Surrogate-model predictions

## NbO(100)/CoAl(100) interface
surrogate r2SCAN+rVV10 results
ideal work of separation (W_sep): 5.04 J/m²

## PtCoO2(01-12)/SrN6(001) interface
surrogate r2SCAN+rVV10 results
remark: this method failed a lab check: work of separation
ideal work of separation (W_sep): 0.76 J/m²